Estimated by a model fitted to DFT

We ran ML-estimated DFT-HSE06 on a Nb dopant on a La site next to a vanadium interstitial in rhombohedral LaAlO3 and found that its binding energy E_b (n-type limit, E_F = E_c, energy cost of separating the pair) is 1.52 eV.
When the C–H complex (C_O–H_i) in cuprite Cu2O is calculated with surrogate DFT-HSE06, the binding energy E_b ((C_O-H_i)^+1 formed from C_O^0 + H_i^+1, energy cost of separating the pair) is 0.56 eV.
When the As–Y complex (AsN–YGa) in GaN is calculated with estimated DFT-HSE06, the binding energy E_b (E_F = E_v + E_g/2, energy cost of separating the pair) is -0.37 eV.
When the Ge–Nb complex (GeMo–NbMo) in 2H-MoS2 is calculated with ML-estimated DFT-HSE06, the binding energy E_b (neutral pair from neutral constituents, energy cost of separating the pair) is -0.07 eV.
We ran surrogate DFT-HSE06 on the Li–Nb complex (LiIn–NbIn) in c-In2O3 and found that its binding energy E_b ((Li_In-Nb_In)^+1 formed from Li_In^-1 + Nb_In^+2, energy cost of separating the pair) is 1.25 eV.
We ran estimated DFT-HSE06 on Al on Ga's site next to interstitial Cl in β-Ga2O3 (space group C2/m) and found that its binding energy E_b ((Al_Ga-Cl_i)^0 formed from Al_Ga^0 + Cl_i^0, energy cost of separating the pair) is 0.15 eV.
We ran estimated DFT-HSE06 on the P–P complex (PHf–PHf) in monoclinic HfO2 (space group P21/c, monoclinic) and found that its binding energy E_b ((P_Hf-P_Hf)^0 formed from P_Hf^-1 + P_Hf^+1, energy cost of separating the pair) is 1.29 eV.
When Ca on Al's site next to interstitial Li in alpha-Al2O3 (space group R-3c) is calculated with ML-estimated DFT-HSE06, the binding energy E_b ((Ca_Al-Li_i)^+2 formed from Ca_Al^+1 + Li_i^+1, energy cost of separating the pair) is 0.06 eV.
When the Si–Be complex (Si_Hf–Be_i) in HfSiO4 (space group I41/amd, tetragonal) is calculated with ML-DFT-HSE06, the binding energy E_b (neutral pair from neutral constituents, energy cost of separating the pair) is 3.41 eV.
When the Sb–vacancy complex (SbGa–VAs) in GaAs is calculated with ML-DFT-HSE06, the binding energy E_b (n-type limit, E_F = E_c, energy cost of separating the pair) is 1.88 eV.
When the P–Na complex (P_Si–Na_i) in low quartz (SiO2) is calculated with estimated DFT-HSE06, the binding energy E_b ((P_Si-Na_i)^+2 formed from P_Si^+1 + Na_i^+1, energy cost of separating the pair) is -1.29 eV.
When Cl on N's site next to interstitial Na in Si2N2O (space group Cmc21) is calculated with ML-predicted DFT-HSE06, the binding energy E_b ((Cl_N-Na_i)^+1 formed from Cl_N^0 + Na_i^+1, energy cost of separating the pair) is 0.54 eV.
When the Nb–Na complex (Nb_Zr–Na_i) in monoclinic ZrO2 is calculated with ML-estimated DFT-HSE06, the binding energy E_b ((Nb_Zr-Na_i)^+2 formed from Nb_Zr^+1 + Na_i^+1, energy cost of separating the pair) is -0.04 eV.
We ran estimated DFT-HSE06 on the C–H complex (C_O–H_i) in alpha-SnO and found that its binding energy E_b (neutral pair from neutral constituents, energy cost of separating the pair) is 0.61 eV.
When the C–Zn complex (CSi–ZnSi) in β-Si3N4 (space group P63/m, hexagonal) is calculated with ML-estimated DFT-HSE06, the binding energy E_b (neutral pair from neutral constituents, energy cost of separating the pair) is 1.32 eV.
When F on Se's site next to Sn on Zn's site in zinc-blende ZnSe (space group F-43m) is calculated with ML-estimated DFT-HSE06, the binding energy E_b (n-type limit, E_F = E_c, energy cost of separating the pair) is 1.35 eV.